# Surrogate-model predictions for materials that may not exist (not simulated directly)

When ordered Li4Cd0.5Hg1.5Si3O10 in C2/c, no. 15 is calculated with ML-r²SCAN, the electron effective mass is 0.62 m_e.